Surrogate-model predictions for possibly hypothetical materials

When Li₂ReCl₆ [R-3] is calculated with ML-r2SCAN+rVV10, the energy separation to the next conduction band of the same spin is 0.03 eV.